Neural-network predictions for real and hypothetical materials.

According to ML-r2SCAN with HSE06 band edges, a SrGe/c-BN(001) Schottky contact (remark: this method failed a lab check) has an electron barrier of 2.78 eV. At the ML-r2SCAN with HSE06 band edges level, a FePt/Ge(100) Schottky contact (remark: this method failed a lab check) shows an electron barrier of 0.62 eV. At the ML-r2SCAN with HSE06 band edges level, a Sc₃RuC₄/InP(100) Schottky contact (remark: this method failed a lab check) shows an electron barrier of 0.11 eV. According to ML-r2SCAN with HSE06 band edges, a WIr/CdSe(101̄0) Schottky contact (remark: this method failed a lab check) has an electron barrier of -0.17 eV. According to ML-r2SCAN with HSE06 band edges, W on AlGaN2(0001) (remark: this method failed a lab check) has an electron barrier of 1.56 eV. At the ML-r2SCAN with HSE06 band edges level, PtPb4 on F-terminated diamond(110) (remark: this method failed a lab check) shows an electron barrier of 0.70 eV. At the ML-r2SCAN with HSE06 band edges level, a Mg₂La/AlGaN₂(0001̄) Schottky contact (remark: this method failed a lab check) shows an electron barrier of 1.68 eV. At the ML-r2SCAN with HSE06 band edges level, a ZrTe₃/InAlAs₂(001) Schottky contact (remark: this method failed a lab check) shows an electron barrier of 0.61 eV. According to ML-r2SCAN with HSE06 band edges, a LaRh₂/InGaP₂(110) Schottky contact (remark: this method failed a lab check) has an electron barrier of 0.78 eV. At the ML-r2SCAN with HSE06 band edges level, Zr3In on Si(111) (remark: this method failed a lab check) shows an electron barrier of 0.26 eV. At the ML-r2SCAN with HSE06 band edges level, a Hf₅Sn₃/Si(110) Schottky contact, with interfacial Mg (remark: this method failed a lab check) shows an electron barrier of 0.35 eV. At the ML-r2SCAN with HSE06 band edges level, a MoNi₃/InGaAs₂(001) Schottky contact (remark: this method failed a lab check) shows an electron barrier of 0.00 eV. At the ML-r2SCAN with HSE06 band edges level, a TiAl₃/F-terminated diamond(100) Schottky contact (remark: this method failed a lab check) shows an electron barrier of 1.01 eV. According to ML-r2SCAN with HSE06 band edges, PtPb4 on GaN(10-10) (remark: this method failed a lab check) has an electron barrier of 1.28 eV. According to ML-r2SCAN with HSE06 band edges, an ErGa₃/Si(110) Schottky contact (remark: this method failed a lab check; 4f levels left out) has an electron barrier of 0.52 eV. According to ML-r2SCAN with HSE06 band edges, a ScCu₂Ga/diamond(111) Schottky contact (remark: this method failed a lab check) has an electron barrier of 4.09 eV.